1. ZrWSe4 (zirconium tungsten selenide) (space group #137), (103) surface plane: ML-r²SCAN+rVV10 surface energy per unit area 0.51 J m-2
2. BeTe (beryllium telluride) (space group #186), (20-23) surface plane: ML-r²SCAN+rVV10 surface energy per unit area 0.65 J m-2
3. HfTaMo4 intermetallic (space group #141): ML-r2SCAN plasma frequency 6.00 eV
4. La6SbS4 (space group #63): ML-r²SCAN+rVV10 estimated bandgap energy 0.00 eV
5. Zr5Si3 on SiGe(110): ML-r²SCAN with HSE06 band edges (remark: this method failed a lab check) electron barrier height 0.55 eV
6. NaSrGeSe3 (space group I4/mcm): ML-r²SCAN+rVV10 hole effective mass 1.16 m_e
7. Ni2Ge3O8 (space group #186), (21-30) surface plane: ML-r²SCAN+U surface energy per unit area 1.28 J m-2
8. interface of β-In0.5Al1.5O3 with β-Ga0.5Al1.5O3, strained to β-In0.25Ga1.75O3 (−201): an ML model of a dielectric-dependent hybrid with spin–orbit coupling (remark: this method failed a lab check) CBO (β-Al1.5Ga0.5O3 − β-Al1.5In0.5O3) 0.10 eV
9. a-Al–Hf–O (27.7 at.% Al, 10.2 at.% Hf and 62 at.% O): ML-r²SCAN+rVV10 (remark: a learned potential made the glass) energy of formation from the elements -3.38 eV per atom
10. Tb3CuSiSe7 (space group P63), Zr on Tb's site: ML-r²SCAN with HSE06 band edges (remark: further charges may be stable; 4f levels left out) transition level ε(+/0) measured from the VBM 1.65 eV
11. RuS2(100) on a Ca3WO6(010) substrate: ML-r²SCAN+rVV10 with HSE06 band edges VBO (RuS2 − Ca3WO6) 2.06 eV
12. a-Si–Mg–O–N (30.5 at.% Si, 6.7 at.% Mg, 52.7 at.% O and 10 at.% N): ML-r²SCAN+rVV10 (remark: a learned potential made the glass) Young's modulus 97 GPa
13. RaSb2O6 (space group #70), (011) surface plane, from the bulk band edges: ML-r2SCAN ionisation energy 7.04 eV
14. BiRhSe (bismuth rhodium selenide) (space group #198), (100) surface plane: ML-r2SCAN surface energy per unit area 0.80 J m-2
15. a-Mg–Ba–Ti–O (23.7 at.% Mg, 15.8 at.% Ba, 7 at.% Ti and 53.5 at.% O): ML-r²SCAN+rVV10 (remark: a learned potential made the glass) Young's modulus 69 GPa
16. Ra2Ca2Bi2S (radium calcium bismuth sulfide) (space group #139): ML-r²SCAN+rVV10 formation enthalpy -1.48 eV per atom
17. (Nd,Mg)Ox-inserted amorphous SiO2/HfO2 (inserted cations: 75% Nd, 25% Mg): ML-r2SCAN (remark: a learned potential made the glass; this method failed a lab check; the HfO2 is largely crystalline) threshold voltage shift -0.543 V
18. Sr6Ca7Al2Rh2Au4 (space group #57), (001) surface plane: ML-PBEsol surface energy per unit area 0.58 J m-2
19. BaSr2Sb2 (barium strontium antimonide) (space group #164): ML-r²SCAN+rVV10 electron effective mass 0.61 m_e
20. Ta2MoSi (tantalum molybdenum silicide) (space group #86), (310) surface plane: ML-r2SCAN E_vac − EF 4.11 eV
21. Y2AlCeN4H (space group #140): ML-HSE06 estimated bandgap energy 1.81 eV
22. ordered RbNa0.5Li0.5Cl3 (space group #225): ML-r²SCAN+rVV10 hole effective mass 2.73 m_e
23. RbVSiGeS7 (space group C2), at 300 K: ML-r2SCAN phonon thermal conductivity of the isotopically pure crystal 0.69 W/(m·K)
24. Ni6GaGe (space group P4/mmm), neutral Ga vacancy, Ga-rich: ML-r2SCAN E_f 2.96 eV